Neural-network predictions (not calculations)

| formula | theory | remark | conduction band lineup (Al0.3125Ga0.6875As0.4375Sb0.5625 measured from GaSb) [eV] |
|---|---|---|---|
| gallium antimonide/Al0.3125Ga0.6875As0.4375Sb0.5625 heterojunction (substrate: In0.75Ga0.25As(001)) | ML-HSE06 with spin–orbit coupling | this method failed a lab check | -0.14 |